Rough figures, taken from calculations and perturbed at random.

Estimated Ec(second layer) - Ec(first layer) for the junction between InGaSb (In content 68.75%) and InSb (substrate: InSb(001)) (remark: a layer has next to no gap) (approximate HSE06 with spin–orbit coupling): 0.01 eV.
For the Ec(second layer) - Ec(first layer) of the junction between In0.1875Ga0.8125As0.8125Sb0.1875 and GaAsSb (Sb content 43.75%) (substrate: InP(001)), approximate HSE06 with spin–orbit coupling yields 0.14 eV.
Note that the approximate dielectric-dependent hybrid with spin–orbit coupling Ec(second layer) - Ec(first layer) for the junction between β-(Al0.375Ga0.625)2O3 and β-(Al0.75Ga0.25)2O3 (substrate: β-Al1.25Ga0.75O3(010)) is about 1.07 eV.
In approximate HSE06 with spin–orbit coupling, the Ec(second layer) - Ec(first layer) associated with the junction between Hg0.125Mg0.875S0.1875Se0.5Te0.3125 and CdSe (substrate: ZnTe(001)) is -0.69 eV.
Here the Ec(second layer) - Ec(first layer) for the junction between InGaP (In content 81.25%) and Al0.4375Ga0.5625As0.4375P0.5625 (substrate: GaAs(001)) is given by approximate HSE06 with spin–orbit coupling as about 0.24 eV.
Going by approximate HSE06 with spin–orbit coupling, the Ec(second layer) - Ec(first layer) for the junction between CdSTe (Te content 18.75%) and AlAsSb (Sb content 37.5%) (substrate: InP(110)) (remark: this method failed a lab check: barrier for electrons) should be about 0.9 eV.
Modelling the junction between Si and Si0.375Ge0.59375Sn0.03125 (substrate: Si0.875Ge0.125(001)) with approximate HSE06 with spin–orbit coupling, one finds that the Ec(second layer) - Ec(first layer) is 0.44 eV.
For a system consisting of Al0.125Ga0.875P0.6875Sb0.3125/GaAs on GaAs(001), the approximate HSE06 with spin–orbit coupling Ec(second layer) - Ec(first layer) is about -0.58 eV.
Approximate HSE06 with spin–orbit coupling puts the Ec(second layer) - Ec(first layer) for the junction between InGaSb (In content 18.75%) and AlGaSb (Al content 62.5%) (substrate: GaSb(110)) at about 0.6 eV.
The approximate HSE06 with spin–orbit coupling value of the Ec(second layer) - Ec(first layer) for Hg0.125Mg0.875S0.1875Se0.5Te0.3125/CdSe on ZnTe(001) is -0.93 eV.
Here the Ec(second layer) - Ec(first layer) for In0.0625Ga0.9375As/Al0.8125Ga0.1875As on Al0.8125Ga0.1875As(001) is given by approximate HSE06 with spin–orbit coupling as about -0.06 eV.
Note that the approximate HSE06 with spin–orbit coupling Ec(second layer) - Ec(first layer) for the junction between In0.625Al0.375As0.9375P0.0625 and InGaAs (In content 25%) (substrate: InP(001)) is about -0.43 eV.
We consider Zn0.3125Mg0.6875Se/Zn0.4375Cd0.5625Se on InP(001), for which the approximate HSE06 with spin–orbit coupling Ec(second layer) - Ec(first layer) is -0.74 eV.
Entry for the junction between In0.875Al0.125As0.875Sb0.125 and GaAsSb (Sb content 87.5%) (substrate: GaAs0.1875Sb0.8125(001)): approximate HSE06 with spin–orbit coupling Ec(second layer) - Ec(first layer) = about 0.6 eV.
